# Estimates from a network trained on simulations for materials that may not exist

Q: What does ML-HSE06 give for the point defect Sb_Ge in GeS2 (germanium disulfide) (I41/acd) (remark: further charges may be stable)?
A: The transition level below conduction band (+1/0) is 1.56 eV.

Task: estimate the ML-r²SCAN with HSE06 band edges result for the point defect H_i in HgF2 (mercuric fluoride) (Fm-3m) (remark: further charges may be stable).
Answer: transition level below conduction band (+1/0) 0.05 eV

Task: estimate the ML-HSE06 result for the point defect Mn_Zn in Zn4P6N12S (I-43m) (remark: further charges may be stable).
Answer: transition level below conduction band (+1/0) 4.76 eV

Task: estimate the ML-r²SCAN+rVV10 with HSE06 band edges result for the point defect Ga_Cd in ordered Cd0.875Zn0.125Te (F-43m) (remark: further charges may be stable).
Answer: transition level below conduction band (+1/0) 0.00 eV

Task: estimate the ML-HSE06 result for the point defect P_Si in BaFeSi10As4 (C2/c) (remark: further charges may be stable).
Answer: transition level below conduction band (+1/0) 0.03 eV

Task: estimate the ML-DD-RSH-CAM result for Sb on Sn's site in TiSnO4 (I41md) (remark: further charges may be stable).
Answer: transition level below conduction band (+1/0) 0.64 eV

Q: What does ML-HSE06 give for the point defect N_O in Mg6TiO8 (Fm-3m) (remark: further charges may be stable)?
A: The transition level below conduction band (+1/0) is 4.31 eV.

Task: estimate the ML-r²SCAN with HSE06 band edges result for the point defect B_Cd in LiCd2BTe4 (I-42m) (remark: further charges may be stable).
Answer: transition level below conduction band (+1/0) 1.14 eV

Task: estimate the ML-r²SCAN with HSE06 band edges result for Si on Ga's site in Ga2AlN3 (Imm2) (remark: further charges may be stable).
Answer: transition level below conduction band (+1/0) 0.01 eV

Q: What does ML-r²SCAN+rVV10 with HSE06 band edges give for the point defect Al_Mg in ordered Mg0.5Hg0.25Zn0.25Se (I-42m) (remark: further charges may be stable)?
A: The transition level below conduction band (+1/0) is 0.01 eV.

Q: What does ML-r²SCAN with HSE06 band edges give for the point defect Cl_O in ScVO2(SeO3)2 (P21/c) (remark: further charges may be stable)?
A: The transition level below conduction band (+1/0) is 2.14 eV.

Task: estimate the ML-HSE06 result for the point defect In_Cd in wurtzite-stannite Cu2CdSiS4 (remark: further charges may be stable).
Answer: transition level below conduction band (+1/0) 0.61 eV

Q: What does ML-r²SCAN+rVV10 with HSE06 band edges give for interstitial S in ZnMoSeS6 (P21212) (remark: further charges may be stable)?
A: The transition level below conduction band (+1/0) is 1.75 eV.

Task: estimate the ML-HSE06 result for the point defect H_i in Bi2Te3 (bismuth telluride) (R-3m) (remark: further charges may be stable).
Answer: transition level below conduction band (+1/0) 0.03 eV

Q: What does ML-HSE06 give for Ti vacancy in Ca8HfTi15O40 (Cm) (remark: further charges may be stable)?
A: The transition level below conduction band (+1/0) is 3.28 eV.

Task: estimate the ML-HSE06 result for the point defect O_i in BaAl2O(GaO3)2 (R32) (remark: further charges may be stable).
Answer: transition level below conduction band (+1/0) 4.49 eV

Task: estimate the ML-r²SCAN+rVV10 with HSE06 band edges result for the point defect S_i in Ba2CaS3 (P-3m1) (remark: further charges may be stable).
Answer: transition level below conduction band (+1/0) 2.71 eV

Q: What does ML-DD-RSH-CAM give for the point defect Se_Rb in CsRb2Na3Se3 (P1) (remark: further charges may be stable)?
A: The transition level below conduction band (+1/0) is 2.32 eV.

Task: estimate the ML-r²SCAN with HSE06 band edges result for the point defect N_O in Al2Mo3O12 (aluminum molybdate) (Pbcn) (remark: further charges may be stable).
Answer: transition level below conduction band (+1/0) 4.07 eV

Q: What does ML-HSE06 give for interstitial As in In3GaAs4 (P-43m) (remark: further charges may be stable)?
A: The transition level below conduction band (+1/0) is 0.00 eV.

Q: What does ML-DD-RSH-CAM give for Cl vacancy in ZrNCl (R-3m) (remark: further charges may be stable)?
A: The transition level below conduction band (+1/0) is 0.32 eV.

Task: estimate the ML-HSE06 result for V on Dy's site in Dy2ZnS4 (Pnma) (remark: further charges may be stable; 4f levels left out).
Answer: transition level below conduction band (+1/0) 2.76 eV

Q: What does ML-r²SCAN+rVV10 with HSE06 band edges give for the point defect O_i in Mg3Te2O (Cc) (remark: further charges may be stable)?
A: The transition level below conduction band (+1/0) is 2.51 eV.

Q: What does ML-HSE06 give for the point defect N_O in BiPO4 (bismuth phosphate) (P21/m) (remark: further charges may be stable)?
A: The transition level below conduction band (+1/0) is 4.63 eV.